Surrogate-model predictions

Crystal & Theory & W$_{sep}$ [J/m2] \\
\hline
TaNi$_{3}$(010) [Pmmn]/Ni$_{3}$P(110) [I$\bar{4}$] junction & estimated r2SCAN+rVV10 & 4.34 \\